None of the values below was calculated or measured; each is a machine-learned estimate of what the named method would yield. Some random noise has been added.

The pair binding energy for neutral pair from neutral constituents (positive means attraction) obtained with ML-estimated HSE for interstitial Ti paired with interstitial Al (Ti_i–Al_i) in diamond cubic Si (Fd-3m, cubic) is 0.9 eV.
The ML-estimated HSE data give the E_b (positive = bound) for neutral pair from neutral constituents for Co on Ge's site next to Mo on Ge's site in diamond-cubic Ge (Fd-3m) as 1.3 eV.
With the ML-estimated HSE functional, the E_bind for neutral defects (positive means attraction) for interstitial N next to interstitial Nb in diamond cubic Si (Fd-3m) works out to 2.1 eV.
The ML-estimated HSE value of the total complex binding energy (summed formation energies of the neutral constituents minus that of the neutral cluster) for a vacancy whose nearest neighbours include one Al and two Zn in diamond-cubic Ge (Fd-3m) is 2.5 eV.
